# Surrogate-model predictions for possibly hypothetical materials

Calculations on a (110)-oriented surface of Ni15Zn4Mn5O32 [Imm2] with ML-r²SCAN yield a VBM depth below vacuum of 5.21 eV.
With ML-r2SCAN+rVV10, we obtain for Ba(110) on Si2N2O(110) (remark: this method failed a lab check) a work of separation W_sep of 2.07 J/m².
Calculations on ZrBaSb2 [R-3m] with ML-r2SCAN+rVV10 yield a Drude plasma frequency of 2.30 eV.
With ML-r²SCAN, we obtain for TiZrTe4 [P-3m1] an αV/3 at 300 K of 17.8 ×10⁻⁶ K⁻¹.
Calculations on Ba3SiCl10 [Cmcm] with ML-r²SCAN (remark: without LO-TO splitting) yield an ω_max(Γ) of 489 1/cm.
With ML-r2SCAN+rVV10, we obtain for the (-211) surface of Na5AgP6O18 [P1] a VBM depth below vacuum of 5.98 eV.
With ML-r²SCAN, we obtain for Fe4LaGe2 [Pnnm] an estimated electronic band gap of 0.00 eV.
With ML-r2SCAN+rVV10, we obtain for SnBaTl2Te4 [P-421c] (temperature: 300) an isotopically pure average lattice thermal conductivity at 300 K (r2SCAN, BTE) of 0.303 W/(m·K).
Calculations on Fr2SeBr4Cl2 [I4/mmm] with ML-r2SCAN+rVV10 yield a shear elastic modulus of 8.8 GPa.
Calculations on a (121)-oriented surface of Pa2Pb2O7 [P1] with ML-r²SCAN yield a VBM depth below vacuum of 5.66 eV.
With ML-r2SCAN with HSE06 band edges, we obtain for Cu on S's site in Mg2ZnSeS2 [Cmc21] (remark: further charges may be stable) a (1−/0) CTL above the VBM of 2.87 eV.
With ML-r2SCAN on a learned potential's paths, we obtain for B vacancy diffusion in Mn5Ge3B [P63/mcm] (path: the easiest) a migration barrier of 1.57 eV.
Calculations on I4/mmm Nd2O2Te(103) deposited on Fm-3m NaBr(100) with ML-r2SCAN+rVV10 (remark: this method failed a lab check) yield a work of separation W_sep of 0.59 J/m².
Calculations on PrGaO3 [Pnma] with ML-r²SCAN yield a valence-band hole effective mass of 2.46 m_e.
With ML-HSE06, we obtain for a (001)-oriented surface of CdCu2GeTe4 [I-42m] (from the bulk band edges) a VBM depth below vacuum of 4.92 eV.
Calculations on a (01-1)-oriented surface of BPSeS2 [P-1] (from the bulk band edges) with ML-HSE06 yield a VBM depth below vacuum of 6.36 eV.
Calculations on W2SnO8 [P213] with ML-r2SCANh yield a static dielectric constant ε0 of 7.5.
Calculations on MgY2TeSe2S [P4/mnc] with ML-r2SCAN+rVV10 yield a bulk modulus B0 of 63 GPa.
Calculations on TiZn2SnW2O12 [R32] with ML-r2SCANh yield a heat of formation of -2.22 eV/atom.
With ML-r²SCAN, we obtain for melt-quenched amorphous W0.49La0.43Al0.08 (remark: a learned potential made the glass; the modulus is about 15% above a fully relaxed glass's) a Young's modulus of elasticity of 54 GPa.
With ML-r²SCAN, we obtain for a (201)-oriented surface of Pt4Zr3Y2 [P41212] a specific surface energy of 1.59 J/m².
Calculations on AgLiO2 [Fm-3m] with ML-HSE06 yield an ion-clamped dielectric constant of 6.68.
With ML-r2SCAN+rVV10, we obtain for the Co2SnS4 bilayer (remark: this method failed a lab check) an ideal work of separation of 0.479 J/m².
With ML-r2SCAN with HSE06 band edges, we obtain for a Ta2Co/ZnO(0001) stack (remark: this method failed a lab check) a Schottky barrier height for electrons of -0.77 eV.